A fitted model's guesses for possibly hypothetical materials.

When GeSr(001) surface (space group Cmcm, orthorhombic) is calculated with ML-r²SCAN, the mean in-plane tensile surface stress is 1.10 N/m.